{"compound": "amorphous Ga63La28Ta9 oxide", "method": "ML-r²SCAN", "remark": "a learned potential made the glass", "energy of formation [eV per atom]": -2.73}
{"compound": "glassy AlSiTaOx (Al:Si:Ta = 57:31:12)", "method": "ML-r²SCAN", "remark": "a learned potential made the glass", "energy of formation [eV per atom]": -3.02}